Approximate values from a learned model for known or invented materials (not first-principles results):

Calculations on C14H12Co3Br2O12 (space group P-1, triclinic) with ML-r²SCAN+rVV10 shifted to the HSE06 gap yield a lowest photon energy with direct absorption coefficient α_dir ≥ 10 μm⁻¹ of 4.52 eV.
Calculations on Rb3Na4SrBe4F17 (space group C2/c, monoclinic) with ML-r²SCAN shifted to the HSE06 gap yield a lowest photon energy with direct absorption coefficient α_dir ≥ 10 μm⁻¹ of 10.23 eV.
With ML-r²SCAN shifted to the HSE06 gap, we obtain for Li4PtTiO6 (space group C2, monoclinic) a lowest photon energy with direct absorption coefficient α_dir ≥ 10 μm⁻¹ of 4.41 eV.
Calculations on SrMnCl6 (space group R-3) with ML-r²SCAN+U shifted to the HSE06 gap yield a lowest photon energy with direct absorption coefficient α_dir ≥ 10 μm⁻¹ of 2.32 eV.
Calculations on NaNbOBr4 (space group C2, monoclinic) with ML-r²SCAN+rVV10 shifted to the HSE06 gap yield a lowest photon energy with direct absorption coefficient α_dir ≥ 10 μm⁻¹ of 2.95 eV.
With ML-r²SCAN+U shifted to the HSE06 gap, we obtain for Na2NiTlF7 (space group Imma, orthorhombic) a lowest photon energy with direct absorption coefficient α_dir ≥ 10 μm⁻¹ of 5.14 eV.
With ML-r²SCAN+rVV10 shifted to the HSE06 gap, we obtain for SrMoS4 (space group I41/a) a lowest photon energy with direct absorption coefficient α_dir ≥ 10 μm⁻¹ of 2.18 eV.
With ML-r²SCAN+rVV10 shifted to the HSE06 gap, we obtain for Cs3La3US8 (space group R-3m, rhombohedral) a lowest photon energy with direct absorption coefficient α_dir ≥ 10 μm⁻¹ of 4.43 eV.
With ML-r²SCAN+rVV10 shifted to the HSE06 gap, we obtain for RbAg3ZrS4 (space group P-43m, cubic) a lowest photon energy with direct absorption coefficient α_dir ≥ 10 μm⁻¹ of 3.82 eV.
Calculations on NH4Fe(HAsO3)2 (space group P63mc) with ML-r²SCAN+U+rVV10 shifted to the HSE06 gap yield a lowest photon energy with direct absorption coefficient α_dir ≥ 10 μm⁻¹ of 4.01 eV.
With ML-r²SCAN+U+rVV10 shifted to the HSE06 gap, we obtain for Tl3VCl6 (space group P-6c2) a lowest photon energy with direct absorption coefficient α_dir ≥ 10 μm⁻¹ of 3.90 eV.
Calculations on Se4OCl6 (space group P2_12_12_1, orthorhombic) with ML-r²SCAN shifted to the HSE06 gap yield a lowest photon energy with direct absorption coefficient α_dir ≥ 10 μm⁻¹ of 3.18 eV.
With ML-r²SCAN+rVV10 shifted to the HSE06 gap, we obtain for K7RbLi9InPt7Cl48 (space group P21/m) a lowest photon energy with direct absorption coefficient α_dir ≥ 10 μm⁻¹ of 3.66 eV.
Calculations on K3NdTe2O9 (space group P6_3/mmc, hexagonal) with ML-r²SCAN shifted to the HSE06 gap yield a lowest photon energy with direct absorption coefficient α_dir ≥ 10 μm⁻¹ of 5.78 eV.
Calculations on C14H18N2O6 (space group P-1) with ML-r²SCAN+rVV10 shifted to the HSE06 gap yield a lowest photon energy with direct absorption coefficient α_dir ≥ 10 μm⁻¹ of 4.05 eV.
Calculations on C7H6ZnBrN4 (space group P-1, triclinic) with ML-r²SCAN+rVV10 shifted to the HSE06 gap yield a lowest photon energy with direct absorption coefficient α_dir ≥ 10 μm⁻¹ of 4.37 eV.